Formula  Space group  System  Method  Remark  Result
ordered Sb$_2$Se$_{1.5}$S$_{1.5}$  No. 26  point defect Mg$_\text{Sb}$  an ML model of the study of a defect (r2SCAN+rVV10, against HSE06's band edges)  further charges may be stable  mid-gap defect formation energy in the most favourable chemical-potential limit 0.55 eV
SrVO$_3$Cl  No. 62  -  ML-r2SCAN  without LO-TO splitting  highest phonon wavenumber at q = 0 (without LO–TO splitting) 983 cm^-1
TiGeO$_4$  No. 4  -  ML-r2SCAN  -  ΔH$_f$ -2.52 eV per atom
MgIrGa$_4$  No. 51  -  ML-r2SCAN  -  ΔH$_f$ -0.35 eV per atom
CaMgO$_2$  No. 59  -  ML-r2SCAN  -  average electron effective mass 0.59 m_e
glassy Si$_{0.75}$Y$_{0.21}$Al$_{0.04}$O$_x$N$_y$ (N/(N+O) = 0.36)  -  -  an ML model of a learned potential  -  dens. 3.25 g/cm3
Co$_5$Si$_3$  No. 55  -  ML-r2SCAN  -  shear modulus 96 GPa
Rh$_5$Ni  No. 189  -  ML-r2SCAN+rVV10  -  shear modulus 115 GPa
Ba8AgGe2  C2/m  -  ML-r2SCAN, quasi-harmonic to first order  -  average linear CTE at 300 K (r2SCAN) 19.0 ppm/K
NiTiO$_3$  No. 148  (0001) surface plane  ML-r2SCAN+U  -  ionization energy 5.81 eV
Cu$_2$Mn$_2$Mo$_3$O$_{12}$  No. 19  -  ML-r2SCAN+U  -  ΔH$_f$ -1.75 eV per atom
MgOsF$_6$  No. 2  -  ML-r2SCAN  -  average electron effective mass 22.1 m_e